Calculated results with some random noise added

We ran approximate HSE06 on C occupying one As site with an extra Li atom between lattice sites as its nearest neighbour in zinc-blende GaAs and found that its binding energy evaluated at mid-gap is 0.12 eV.

We ran approximate HSE06 on F at an O site next to a Zr vacancy in m-ZrO2 (remark: the host may rearrange around F_O–v_Zr(0); F_O–v_Zr can rearrange into a lower defect; the host may rearrange around v_Zr(-1); v_Zr can rearrange into a lower defect) and found that its binding energy (attraction positive) for F_O(+1) + v_Zr(-1) → F_O–v_Zr(0) is 0.85 eV.

When substitutional P on the Si site directly beside a single Si vacancy in silicon is calculated with approximate HSE06, the transition level above valence band (+1/0) is 0.03 eV.

When Au_int carrying total charge +1 in bixbyite Y2O3 is calculated with approximate HSE06, the long-range migration barrier (in all three dimensions) is 0.49 eV.